The following values are all machine-learning estimates of the named functional's results, rather than calculations or measurements. Some random noise has been added.

In the ML-predicted r²SCAN description of the Cr_i defect sitting between the In film and the SiGe(100) surface (remark: an idealized interface), the segregation energy (best interface site versus semiconductor bulk, negative values favour pile-up) is -0.78 eV.
Property: complex binding energy (isolated defects minus complex) for neutral pair from neutral constituents; system: Li at the In position adjacent to P at the O position in bixbyite indium(III) oxide; ML-predicted HSE06 value: 3.0 eV.
ML-predicted r²SCAN predicts the interfacial dopant segregation energy for the SrGe/Si(110) heterointerface hosting an extra vanadium atom between lattice sites (remark: an idealized interface) to be about -1.73 eV.
For the Clᵢ–N_O center in rutile (TiO₂), the binding energy E_b (neutral defects, positive if bound) expected from ML-predicted HSE06 is about 1.8 eV.
If ML-predicted HSE06 is used for the (P_Si–Co_Ge) defect complex in zinc-blende SiGe (an ordered alloy), the resulting pair binding energy (positive if bound) for neutral pair from neutral constituents is about 2.06 eV.
Applied to a layer of Y(0001) on a substrate of rock salt-type MgO(001) with a sheet density of 1.4e15 F atoms per cm² sandwiched between them (remark: this method failed a lab check: a work of adhesion's change between two substrates), ML-predicted r²SCAN+rVV10 gives the work of adhesion (energy per area to part the interface into relaxed surfaces, leaving the impurity where the energy is lower) as 0.7 J m⁻².
The binding energy (positive if they attract) (between neutral defects) that ML-predicted HSE06 assigns to Sc on Zn's site next to interstitial Sc in InGaZnO4 (P2/m, an ordered alloy) is -0.8 eV.
What does ML-predicted r²SCAN give for the relaxed separation work (lower of the values for leaving the impurity on the film or on the substrate) of the interface between Cu(111) and MnP-type NiGe(210) containing Zr at a coverage of 1/3 ML (remark: not checked against measurements)? about 2.16 J m⁻².
At the ML-predicted HSE06 level, the pair stabilization energy (energy saved by combining two neutral defects into a neutral complex) for the S vacancy and a single Ga atom replacing Mo on neighbouring sites in single-layer MoS2 is 2.2 eV.
Result for the Ag(111)-on-sinoite-type Si2N2O(010) interface carrying an amount of O equivalent to 0.92 ML (remark: this method failed its lab check), ML-predicted r²SCAN+rVV10 level, relaxed adhesion energy (work per area to split the interface, minimized over which surface keeps the impurity): 2.0 J m⁻².
